ML-r2SCAN+rVV10 gives a Fm-3m NaF(100)/C2/c Y2MoO6(100) junction (remark: this method failed a lab check) a work of separation (WoS) of 0.63 J m-2.